Surrogate-model predictions for known or invented materials.

compound & space group & theory & result \\
\hline
CoSc3O6 & R-3 & ML-r²SCAN & static dielectric constant ε0 13.5 \\
Ca2Rh4SnBi3 & P-4m2 & ML-r²SCAN & plasma frequency ωp 3.59 eV \\